Estimates for ideal, clean interfaces

film of cubic PbS(100) on cubic FeSi(100); ML-r2SCAN+rVV10; work of separation 1.91 J/m²
P-31m SrSb2O6(10-11) on I23 Bi12SiO20(110); ML-r2SCAN+rVV10; work of separation 0.51 J/m²
film of CsCl-type TiRe(110) on orthorhombic InOF(101); ML-r2SCAN+rVV10 (remark: this method failed a lab check: work of separation); work of separation 2.74 J/m²
film of hexagonal Ta2AlC(0001) on tetragonal TeO2(100); ML-r2SCAN+rVV10 (remark: this method failed a lab check: work of separation); work of separation 4.85 J/m²
I41/amd MoB(001) on I-42d ZnSiAs2(110); ML-r2SCAN+rVV10 (remark: this method failed a lab check: work of separation); work of separation 1.89 J/m²
film of body-centered cubic Li(100) on cubic FeS2(100); ML-r2SCAN+rVV10 (remark: this method failed a lab check: work of separation); work of separation 1.71 J/m²
film of cubic NiAl(110) on B2 LiTl(100); ML-r2SCAN+rVV10; work of separation 1.56 J/m²
film of orthorhombic GeAsSe(001) on tetragonal Ba2OTe(001); ML-r2SCAN+rVV10; work of separation 0.37 J/m²